crystalline Mo3YN4 on amorphous ZrO2 was studied in ML-r2SCAN (remark: a learned potential made the glass; this method failed a lab check), where its effective work function equals 3.66 eV. Within ML-r2SCAN, La4MgS7 (#8) is found to have a mean electron mass of 0.68 m_e. Within an ML model of a learned potential, amorphous Ge10S90 is found to have a density of 2.12 g/cm³. K3NaAg2As2 (Pm) was studied in ML-r2SCAN, where its bulk modulus equals 23.3 GPa. Within ML-r2SCAN, FePt on top of AlAs (001) is found to have an interface energy of 0.88 J/m². Within ML-r2SCAN+rVV10 with HSE06 band edges, XeF4 (10-2) (P21/c) covered by Pt (111) (Fm-3m) (remark: this method failed a lab check) is found to have an electron barrier of 1.51 eV. the In0.5625Ga0.4375As–In0.8125Al0.1875As heterointerface, coherently strained to (001)-oriented InP was studied in ML-HSE06 + SOC (remark: this method failed a lab check), where its electron barrier from the first layer into the second equals 0.12 eV. the TaB (111)/Ir (001) interface was studied in ML-r2SCAN+rVV10 (remark: this method failed a lab check), where its work of separation equals 5.79 J/m². C24H20AsI (#1) was studied in ML-r2SCAN+rVV10 (remark: without LO-TO splitting), where its top optical phonon equals 3193 cm-1. Within an ML model of the study of adsorption in HSE06+D4 (starting from r2SCAN's structures), a SnC2NH8I2Br(010) slab (#1) is found to have an adsorption energy of H by HSE06+D4 of 1.06 eV. aluminum containing dissolved gold at 650 kelvin was studied in ML-r2SCAN, where its free energy of segregation to grain boundaries equals -0.44 eV. the InSe (0001) (P63/mmc)/Ga2O3 (0001) (R-3c) heterojunction was studied in ML-r2SCAN+rVV10 with HSE06 band edges, where its valence offset (film less substrate) equals 1.40 eV.